Formula & Space group & Case & Theory & Remark & Result \\
\hline
Cu$_{7}$P$_{2}$Se$_{5}$Y$_{3}$ & P2/m & - & ML-DFT (r2SCAN) & - & bulk modulus K 85 GPa \\
CuGa$_{2}$LaMg & I$\bar{4}$m2 & - & ML-DFT (r2SCAN) & - & predicted bandgap 0.00 eV \\
Nb3VMn8 & P21/c & - & ML-DFT (r2SCAN) & - & electron-phonon resistivity at 300 K 129 μΩ-cm \\
Al$_{3}$Ca$_{2}$CuNi$_{4}$ & I4mm & - & ML-DFT (r2SCAN) & - & predicted bandgap 0.00 eV \\
Dy$_{2}$O$_{10}$Si$_{3}$Sr & P$\bar{1}$ & Cl substitutional on O (ClO) & ML-hybrid DFT (HSE06) & further charges may be stable; 4f levels left out & trap level E$_{t}$ − E$_{v}$ (−1/0) 5.36 eV \\
Co$_{5}$Ge$_{9}$Mn$_{6}$Ni$_{3}$ & R3m & - & ML-DFT (r2SCAN) & - & electron-phonon resistivity at 300 K 54 μΩ-cm \\
Be$_{2}$LaN$_{2}$ & I4/mcm & - & ML-r²SCAN+rVV10 & - & bulk modulus K 150 GPa \\
B$_{4}$MnO$_{12}$Sr$_{2}$Ti & P2/m & - & ML-r²SCAN+U+rVV10 & - & bulk modulus K 122 GPa \\
film of Ru$_{3}$Si on Al$_{2}$O$_{3}$ & - & - & ML-DFT (r2SCAN) & a learned potential made the glass; this method failed a lab check & effective work function 4.49 eV \\
non-crystalline Ge$_{0.76}$B$_{0.12}$Te$_{0.12}$ & - & - & ML-r²SCAN+rVV10 & a learned potential made the glass & Young's modulus E 71 GPa \\
CuHfRbSe$_{3}$ & Pnma & (100) facet & ML-DFT (r2SCAN) & - & VBM depth below vacuum 1.92 eV \\
R$\bar{3}$ Zn$_{2}$SiO$_{4}$(11$\bar{2}$0) contacted by P$\bar{3}$m1 Sb$_{2}$Te(0001) & - & - & ML-r²SCAN+rVV10 with HSE06 band edges & this method failed a lab check & electron injection barrier 1.50 eV \\